* In0.0625Al0.9375As0.8125P0.1875/AlP heterojunction on Al0.125Ga0.875Sb(001): ML-HSE06 + spin-orbit coupling (remark: this method failed a lab check) VBO (first layer relative to the second layer) 0.17 eV
* Al0.0625Ga0.9375As0.5625Sb0.4375/Al0.875Ga0.125As0.25Sb0.75 heterojunction on AlAs(001): ML-HSE06 + spin-orbit coupling (remark: this method failed a lab check) VBO (first layer relative to the second layer) 0.02 eV
* In0.9375Al0.0625As/In0.25Al0.75Sb heterojunction on AlAs0.1875Sb0.8125(001): ML-HSE06 + spin-orbit coupling (remark: this method failed a lab check) VBO (first layer relative to the second layer) -0.47 eV
* In0.6875Al0.3125As/InAs heterojunction on In0.875Al0.125As(001): ML-HSE06 + spin-orbit coupling (remark: this method failed a lab check) VBO (first layer relative to the second layer) -0.14 eV
* In0.25Ga0.75P0.3125Sb0.6875/In0.125Ga0.875As0.25Sb0.75 heterojunction on GaSb(001): ML-HSE06 + spin-orbit coupling (remark: this method failed a lab check) VBO (first layer relative to the second layer) -0.05 eV
* In0.625Ga0.375As0.875Sb0.125/Al0.625Ga0.375As0.1875Sb0.8125 heterojunction on GaAs(001): ML-HSE06 + spin-orbit coupling (remark: this method failed a lab check) VBO (first layer relative to the second layer) -0.29 eV
* Al0.0625Ga0.9375As/In0.0625Al0.75Ga0.1875As0.5P0.5 heterojunction on Zn0.875Cd0.125Se(001): ML-HSE06 + spin-orbit coupling (remark: this method failed a lab check) VBO (first layer relative to the second layer) 0.55 eV
* CdO/Cd0.25Zn0.75O heterojunction on Mg0.1875Zn0.8125O(0001): ML-HSE06 + spin-orbit coupling (remark: this method failed a lab check) VBO (first layer relative to the second layer) 0.23 eV
* ZnSe/In0.0625Ga0.9375P heterojunction on Ge(110): ML-HSE06 + spin-orbit coupling (remark: this method failed a lab check) VBO (first layer relative to the second layer) -0.59 eV
* InAs/MgS0.9375Se0.0625 heterojunction on Ge(110): ML-HSE06 + spin-orbit coupling (remark: this method failed a lab check) VBO (first layer relative to the second layer) 2.54 eV
* Si0.09375Ge0.90625/Al0.375Ga0.625As on ZnSe(001): ML-HSE06 + spin-orbit coupling (remark: this method failed a lab check) VBO (first layer relative to the second layer) 0.78 eV
* Al0.9375Ga0.0625Sb/In0.375Al0.125Ga0.5As on InAs0.625Sb0.375(001): ML-HSE06 + spin-orbit coupling (remark: this method failed a lab check) VBO (first layer relative to the second layer) -0.09 eV
* In0.5Al0.0625Ga0.4375As/CdSe heterojunction on Ge(110): ML-HSE06 + spin-orbit coupling (remark: this method failed a lab check) VBO (first layer relative to the second layer) 0.71 eV
* Al0.25Ga0.75As0.6875P0.3125/GaAs on In0.75Ga0.25P(110): ML-HSE06 + spin-orbit coupling (remark: this method failed a lab check) VBO (first layer relative to the second layer) -0.22 eV
* GaAs0.6875Sb0.3125/In0.5Al0.125Ga0.375As heterojunction on In0.25Al0.75As(001): ML-HSE06 + spin-orbit coupling (remark: this method failed a lab check) VBO (first layer relative to the second layer) 0.33 eV
* In0.5Ga0.5Sb/InAs0.375P0.625 heterojunction on GaAs(001): ML-HSE06 + spin-orbit coupling (remark: this method failed a lab check) VBO (first layer relative to the second layer) 1.31 eV